{"compound": "β-Al1.5Ga0.5O3/β-Al1.25In0.5Ga0.25O3 on β-Al0.75Ga1.25O3(−201)", "method": "an ML model of a dielectric-dependent hybrid+SOC", "remark": "this method failed a lab check", "electron barrier from the first layer into the second [eV]": -0.7}
{"compound": "β-Al₀.₅In₀.₅GaO₃/β-(Al₀.₁₂₅Ga₀.₈₇₅)₂O₃ (substrate: β-Ga₂O₃(010))", "method": "an ML model of a dielectric-dependent hybrid+SOC", "remark": "this method failed a lab check", "electron barrier from the first layer into the second [eV]": 0.4}
{"compound": "β-(Al₀.₃₇₅Ga₀.₆₂₅)₂O₃/β-Al₀.₇₅In₀.₅Ga₀.₇₅O₃ (substrate: β-Al₀.₇₅In₀.₂₅GaO₃(010))", "method": "an ML model of a dielectric-dependent hybrid+SOC", "remark": "this method failed a lab check", "electron barrier from the first layer into the second [eV]": -0.8}
{"compound": "β-AlGaO₃/β-Al₀.₂₅In₀.₂₅Ga₁.₅O₃ (substrate: β-Al₀.₅In₀.₂₅Ga₁.₂₅O₃(2̄01))", "method": "an ML model of a dielectric-dependent hybrid+SOC", "remark": "this method failed a lab check", "electron barrier from the first layer into the second [eV]": -0.7}
{"compound": "LaYO₃/BiAl₀.₅Y₀.₅O₃ (substrate: LaYO₃(001))", "method": "an ML model of a dielectric-dependent hybrid+SOC", "remark": "this method failed a lab check", "electron barrier from the first layer into the second [eV]": -3.0}
{"compound": "β-Ga₂O₃/β-(Al₀.₇₅In₀.₂₅)₂O₃ (substrate: β-AlGaO₃(2̄01))", "method": "an ML model of a dielectric-dependent hybrid+SOC", "remark": "this method failed a lab check", "electron barrier from the first layer into the second [eV]": 0.9}
{"compound": "NaSbO₃/LaScO₃ (substrate: CaSnO₃(001))", "method": "an ML model of a dielectric-dependent hybrid+SOC", "remark": "this method failed a lab check", "electron barrier from the first layer into the second [eV]": 3.6}
{"compound": "β-Al₀.₂₅In₀.₅Ga₁.₂₅O₃/β-AlIn₀.₂₅Ga₀.₇₅O₃ (substrate: β-Al₀.₂₅In₀.₂₅Ga₁.₅O₃(010))", "method": "an ML model of a dielectric-dependent hybrid+SOC", "remark": "this method failed a lab check", "electron barrier from the first layer into the second [eV]": 0.9}
{"compound": "BaSn₀.₅Ge₀.₅O₃/SrSnO₃ (substrate: SrTiO₃(001))", "method": "an ML model of a dielectric-dependent hybrid+SOC", "remark": "this method failed a lab check", "electron barrier from the first layer into the second [eV]": 2.2}
{"compound": "PbTiO3/Ba0.5Sr0.5Hf0.75Ti0.25O3 on Ba0.5Pb0.5Hf0.75Sn0.25O3(001)", "method": "an ML model of a dielectric-dependent hybrid+SOC", "remark": "this method failed a lab check", "electron barrier from the first layer into the second [eV]": 1.0}
{"compound": "K₀.₅Ag₀.₅NbO₃/PbHf₀.₂₅Sn₀.₇₅O₃ (substrate: SrTiO₃(001))", "method": "an ML model of a dielectric-dependent hybrid+SOC", "remark": "this method failed a lab check", "electron barrier from the first layer into the second [eV]": 0.9}
{"compound": "Ba₀.₅Pb₀.₅Hf₀.₇₅Ti₀.₂₅O₃/LaScO₃ (substrate: SrTi₀.₂₅Ge₀.₇₅O₃(001))", "method": "an ML model of a dielectric-dependent hybrid+SOC", "remark": "this method failed a lab check", "electron barrier from the first layer into the second [eV]": 2.1}
{"compound": "BiAl₀.₇₅Ga₀.₂₅O₃/Y₀.₅Bi₀.₅ScO₃ (substrate: K₀.₅Na₀.₅NbO₃(001))", "method": "an ML model of a dielectric-dependent hybrid+SOC", "remark": "this method failed a lab check", "electron barrier from the first layer into the second [eV]": 1.6}
{"compound": "β-(Al₀.₇₅In₀.₂₅)₂O₃/β-Al₀.₇₅In₀.₅Ga₀.₇₅O₃ (substrate: β-Al₀.₂₅Ga₁.₇₅O₃(010))", "method": "an ML model of a dielectric-dependent hybrid+SOC", "remark": "this method failed a lab check", "electron barrier from the first layer into the second [eV]": -0.9}
{"compound": "β-(Al₀.₆₂₅Ga₀.₃₇₅)₂O₃/β-Al₀.₅In₀.₂₅Ga₁.₂₅O₃ (substrate: β-AlGaO₃(2̄01))", "method": "an ML model of a dielectric-dependent hybrid+SOC", "remark": "this method failed a lab check", "electron barrier from the first layer into the second [eV]": -0.9}
{"compound": "Ca₀.₅Pb₀.₅HfO₃/KTaO₃ (substrate: KTa₀.₂₅Nb₀.₇₅O₃(001))", "method": "an ML model of a dielectric-dependent hybrid+SOC", "remark": "this method failed a lab check", "electron barrier from the first layer into the second [eV]": -1.7}